TiTa2Fe3 (space group No. 123)
functional: ML-r2SCAN
ΔHf: -0.1 eV/atom

Zr3PdIn4 (space group No. 123)
functional: ML-r2SCAN
rigidity modulus: 52 GPa

ZrH8C7N5 (space group No. 12)
functional: ML-r2SCAN
static k value: 4.8

Mg3ZnO4 (space group No. 221), Mg_Zn–Zn_Mg double antisite, charge: 0
functional: ML-r2SCAN+U
antisite pair formation energy (nearby sites): -0.2 eV

gallium phosphide (100)–YAg interface
functional: ML-r2SCAN
interface energy: -1.4 J/m²

SbAsP2O8 (3-2-12) (space group No. 148), from the bulk band edges
functional: ML-r2SCAN+rVV10
ionization potential: 7.6 eV

Be2FeO5 (space group No. 2)
functional: ML-r2SCAN+U
remark: without LO-TO splitting
highest phonon wavenumber at q = 0 (without LO–TO splitting): 1081 1/cm

InGaN2(100) [Pmc21] [wurtzite (11-20)] covered by Ti3AlC(100) [Pm-3m]
functional: ML-r2SCAN+rVV10 with HSE06 band edges
remark: this method failed a lab check
n-SBH: -0.2 eV

ZrHf5C6 (space group No. 12)
functional: ML-HSE06
predicted energy band gap: 0.0 eV

amorphous Ge35Sb16Te49
functional: an ML model of a learned potential
density: 5.7 g cm⁻³

Li4TlSb (space group No. 166)
functional: ML-r2SCAN
electron-phonon resistivity at 300 K: 38 μΩ cm

Pb2Ti5O12 (space group P21/m)
functional: ML-r2SCAN+U and HSE06
static k value: 42

Sc2HgGe (space group No. 166)
functional: ML-r2SCAN
bulk modulus K: 79 GPa

CaWO4 (space group I41/a)
functional: ML-SCAN
predicted energy band gap: 4.7 eV

zinc telluride/Zn0.1875Mg0.8125Se on Zn0.3125Cd0.6875Se(001)
functional: ML-HSE06 + spin-orbit coupling
remark: this method failed a lab check
conduction-band offset (Zn0.1875Mg0.8125Se minus ZnTe): -0.5 eV

molybdenum(110) bonded to silicon carbide (110) (zinc blende type)
functional: ML-r2SCAN+rVV10
remark: this method failed a lab check
interfacial work of separation: 4.1 J/m²

hafnium silicate/Ru3Rh interface, with 4.5 O/nm² at the interface
functional: ML-r2SCAN
remark: a learned potential made the glass; this method failed a lab check
gate electrode EWF: 5.4 eV

SrCoRuO6 (space group No. 149)
functional: ML-r2SCAN+U
hole eff. mass: 6 m_e

MgS (space group F-43m), F on S's site
functional: ML-r2SCAN with HSE06 band edges
remark: further charges may be stable
(0/1-) charge transition level above the VBM: 3.8 eV

BaLa5Th4Si6Mo6O11 (space group R3m)
functional: ML-r2SCAN
ΔHf: -2.3 eV/atom

La2GdMgO (space group No. 123), neutral Gd vacancy, Gd-rich regime
functional: ML-r2SCAN
ΔEf: 1.6 eV

La4SiGeSe2 (space group No. 10)
functional: ML-r2SCAN+rVV10
plasma energy: 1.4 eV

S15C13 (100) (space group No. 51)
functional: ML-r2SCAN
WF: 5.2 eV

Rb2PtC2(11-20) [P-3m1] covered by tungsten(100) [Im-3m], lattice match 2
functional: ML-r2SCAN+rVV10 with HSE06 band edges
remark: this method failed a lab check
n-SBH: 0.4 eV